Estimated by a model fitted to DFT

| compound | space group | system | method | remark | result |
|---|---|---|---|---|---|
| wurtzite ZnO | P63mc | N at an interstitial site and substitutional La on the Zn site on neighbouring sites | estimated HSE06 | shallow levels aren't counted | (+1/0) level measured from the valence band maximum 1.09 eV |
| monoclinic zirconium(IV) oxide | - | vanadium interstitial migration, q = +2 | ML-estimated r2SCAN | - | migration barrier 2.71 eV |
| 4H-SiC | P63mc | one Ni atom in an interstitial position next to In on the C sublattice | ML-HSE06 | shallow levels aren't counted | transition level below conduction band (+2/+1) 2.68 eV |
| ferroelectric orthorhombic HfO2 | - | Sc on Hf's site next to Si on Hf's site | surrogate HSE06 | - | binding energy (positive if they attract) (Sc_Hf(0) + Si_Hf(+1) → Sc_Hf–Si_Hf(+1)) 0.37 eV |
| bulk hexagonal BN | - | complex of scandium on the boron site and a B_i interstitial | ML-estimated HSE06 | shallow levels aren't counted | transition level above valence band (+1/0) 3.16 eV |
| CuAu-I ordered InGaAs2 | P-4m2 | Ca at a site normally held by Ga adjacent to the La_Ga substitutional defect, an ordered alloy | ML-HSE06 | shallow levels aren't counted | location of ε(0/-1) above the valence band edge 0.1 eV |
| InGaZnO4 | P2/m | nearest-neighbour configuration of Mn on the Zn sublattice and Be at a site normally held by Zn, an ordered alloy | surrogate HSE06 | - | binding energy of the complex formed via Be_Zn(+1) + Mn_Zn(+2) → Be_Zn–Mn_Zn(+3) -0.08 eV |
| diamond cubic Si | Fd-3m | nearest-neighbour pair of a single Y atom replacing Si and an interstitial Cr atom | ML-HSE06 | shallow levels aren't counted | E_C − ε(+2/+1) 1.03 eV |
| rutile GeO2 | - | C substituting for O and a single Cl interstitial side by side | ML-predicted HSE06 | shallow levels aren't counted | thermodynamic charge transition level (+3/+1) from the valence band 1.59 eV |
| CaF2 | - | substitutional Ba on the Ca sublattice diffusing with a Ca vacancy in the -2 charge state, fluorite-type | estimated r2SCAN | - | energy barrier for diffusion (excluding formation) 2.53 eV |
| ZnTe | - | Al interstitial carrying total charge +1, zinc-blende | estimated HSE06 | - | migration barrier 0.99 eV |
| HfSiO4 | I41/amd | nearest-neighbor pair of a K_i interstitial and a Fe interstitial | ML-estimated HSE06 | - | binding energy (positive if they attract) (Fermi level at the conduction band's bottom) 0.01 eV |